Learned estimates of DFT results for real and hypothetical materials (not first-principles results).

formula & space group & case & functional & E$_{surf}$ [J/m^2] \\
\hline
Sn4AsSe2Cl & C2 & (111) surface & ML-r²SCAN+rVV10 & 0.36 \\
Ir2 Pr1 Zn4(101) & P4$_{2}$/mnm, No. 136 & - & ML-DFT (r2SCAN) & 1.33 \\